Rough figures, taken from calculations and perturbed at random.

Question: For Al on Mg's site next to F on O's site in MgO (Fm-3m), what is the metastable trap depth E_c − E_t (0/+) in approximate HSE06 hybrid DFT? Answer: 0.84 eV.
The binding energy of the complex (neutral defects, energy cost of separating the pair) for the In–Sn complex (In_Ga–Sn_Ga) in monoclinic gallium oxide, according to approximate HSE06 hybrid DFT, is about 0.3 eV.
Going by approximate HSE06 hybrid DFT, the trap level E_t − E_v (3+/4+) for the W–H complex (W_In–H_i) in c-indium oxide should be 2.41 eV.
Approximate r2SCAN (Ansatz, unrelaxed) predicts the change in electron barrier height (ΔΦ_B,n) for the B-for-Si substitution at plane 3, site 2 (4-fold coordinated by Si) in a-Ti0.50Si0.50-on-Si contact sample 26 to be about 0.36 eV.
For the GaAsP (18.75% P)/Al0.375Ga0.625As0.875P0.125 heterojunction, strained to GaAs0.875Sb0.125 (001), we find the approximate HSE06 + spin-orbit coupling CBO (Al0.375Ga0.625As0.875P0.125 relative to GaAs0.8125P0.1875) to be about 0.17 eV.
Approximate r2SCAN+rVV10 with HSE06 band edges predicts the VBO (WS2 relative to PtTeS) for PtTeS/WS2 bilayer (remark: this method failed a lab check: barrier for holes) to be about 0.47 eV.
Evaluating the binding energy of the complex (neutral defects, energy cost of separating the pair) for the La–Y complex (La_Ca–Y_Ca) in calcium fluoride (Fm-3m, no. 225) (remark: the host may rearrange around La_Ca–Y_Ca(0)) with approximate HSE06 hybrid DFT gives 1.3 eV.
Approximate r2SCAN+rVV10 with HSE06 band edges predicts the CBO (Ca4Sb2O relative to TlF3) for I4/mmm Ca4Sb2O(001) on Pnma TlF3(010) to be about 2.0 eV.
With exchange and correlation described by approximate HSE06 hybrid DFT, the trap depth E_c − E_t (0/+) for a B dopant on a Si site (B_Si) in α-quartz silica is 7.43 eV.
